Machine-learning estimates, not calculations

The (Cu_{i}–Se_{O}) defect complex in monoclinic HfO2 in P2_1/c, monoclinic was studied in ML-predicted HSE06 (remark: shallow levels aren't counted), where its transition level ε(+/2+) measured down from the CBM equals 3.46 eV.